Estimates for ideal, clean interfaces

surrogate r²SCAN+rVV10 gives a cubic Fe(110)/hexagonal Hf5Al3N(10-11) stack an interface separation energy of 3.69 J m-2.
surrogate r²SCAN+rVV10 gives a FeB-type ZrGe(110)/orthorhombic InGaN2(010) [wurtzite (10-10)] stack (remark: this method failed a lab check: work of separation) an interface separation energy of 2.17 J m-2.